Machine-learning estimates, not calculations

At the estimated hybrid DFT (HSE06) level, a defect pair of iron incorporated on the aluminum sublattice and tantalum incorporated on the aluminum sublattice in wurtzite AlN (remark: shallow levels aren't counted) shows a transition level below conduction band (+2/+1) of 3.6 eV. According to ML-predicted hybrid DFT (HSE06), a defect pair of hafnium incorporated on the silicon sublattice and beryllium in an interstitial position in alpha-quartz SiO₂ (remark: shallow levels aren't counted) has a transition level below conduction band (0/-1) of 0.03 eV. According to estimated hybrid DFT (HSE06), a defect pair of beryllium incorporated on the gallium sublattice and sodium incorporated on the gallium sublattice in zinc-blende GaAs (remark: shallow levels aren't counted) has a transition level below conduction band (-2/-3) of 0.6 eV. At the ML-hybrid DFT (HSE06) level, a defect pair of gallium incorporated on the beryllium sublattice and tantalum incorporated on the beryllium sublattice in bromellite (BeO) (remark: shallow levels aren't counted) shows a transition level below conduction band (-1/-2) of 1.57 eV.